Output of a DFT surrogate

| crystal | space group | functional | vacuum work function [eV] |
|---|---|---|---|
| Sc6Ti5(103) | Immm, #71 | ML-r²SCAN | 3.31 |